Surrogate-model predictions

HfO2 [Pca21], Se on O's site next to Ti on Hf's site; surrogate HSE06; pair binding energy for Se_O•• + Ti_Hf× -> (Se_O–Ti_Hf)•• (positive means attraction) 1.01 eV
β-Si3N4 [P63/m], Ti on Si's site next to Ti on Si's site; estimated HSE06; pair binding energy for neutral pair from neutral constituents (positive means attraction) 0.09 eV
SiC [F-43m], W migration by the vacancy mechanism, 3C, on C's site, paired with a vacancy of C, charge 0; estimated r²SCAN; migration barrier 5.21 eV
Si, (Sb_Si + Cuᵢ) complex; surrogate HSE06; pair binding energy for p-type limit, E_F = E_v (positive means attraction) -0.4 eV
C-type Sc₂O₃, (Ga_O + Cᵢ) complex; ML-HSE06; pair binding energy for Ga_O••• + Cᵢ•••• -> (Ga_O–Cᵢ)••••••• (positive means attraction) -1.7 eV
AlN, (S_N + Cᵢ) complex; ML-HSE06; pair binding energy for neutral pair from neutral constituents (positive means attraction) 2.59 eV
GaN [P63mc], Ru migration by the interstitial mechanism, wurtzite, charge +4; estimated r²SCAN; migration barrier 2.15 eV
wurtzite BeO, (Ge_Be + Naᵢ) complex; ML-HSE06; pair binding energy for Ge_Be′′ + Naᵢ× -> (Ge_Be–Naᵢ)′′ (positive means attraction) 2.74 eV
alpha-Al₂O₃ [#167], (Be_Al + Hf_Al) complex; ML-predicted HSE06; pair binding energy for p-type limit, E_F = E_v (positive means attraction) -0.32 eV
bixbyite In₂O₃, (Ca_In + Liᵢ) complex; surrogate HSE06; pair binding energy for Ca_In′ + Liᵢ• -> (Ca_In–Liᵢ)× (positive means attraction) 0.56 eV
α-quartz SiO₂, (F_O + Te_O) complex; ML-predicted HSE06; pair binding energy for E_F = E_v + E_g/2 (positive means attraction) 0.95 eV
SnO [#129], interstitial sulfur diffusion, tetragonal, charge state +2; ML-HSE06; migration barrier 1.16 eV
h-BN [P63/mmc], interstitial Co next to interstitial Na; ML-predicted HSE06; pair binding energy for neutral pair from neutral constituents (positive means attraction) 2.16 eV
molybdenite (MoS₂) [#194], (C_S + Te_S) complex; ML-predicted HSE06 (remark: shallow levels aren't counted); (−/2−) charge transition level above the VBM 1.36 eV
InGaZnO₄ [#10], (Mg_Ga + Nᵢ) complex, compositionally ordered alloy; ML-estimated HSE06; pair binding energy for Mg_Ga′ + Nᵢ•• -> (Mg_Ga–Nᵢ)• (positive means attraction) 1.3 eV
monoclinic ZrO2 [P21/c], Al on Zr's site next to Na on Zr's site; estimated HSE06; pair binding energy for Al_Zr′ + Na_Zr• -> (Al_Zr–Na_Zr)× (positive means attraction) 1.46 eV